Estimated by a model fitted to DFT

formula & method & interface separation energy [J m⁻²] \\
\hline
Pm-3m YMg (111) on a Fm-3m copper (100) substrate & ML-estimated r2SCAN+rVV10 & 2.42 \\